Machine-learning estimates, not calculations

ML-estimated HSE06 run on baddeleyite-type HfO2, Si atom occupying an O lattice site adjacent to a Zr atom occupying a Hf lattice site finished: pair binding energy for Si_O^{6+} + Zr_Hf^{0} -> (Si_O–Zr_Hf)^{6+} (positive = bound) = 0.1 eV
ML-estimated HSE06 run on 3C-SiC, Si-on-C antisite defect adjacent to a C vacancy finished: pair binding energy for Si_C^{0} + V_C^{2+} -> (Si_C–V_C)^{2+} (positive = bound) = 0.75 eV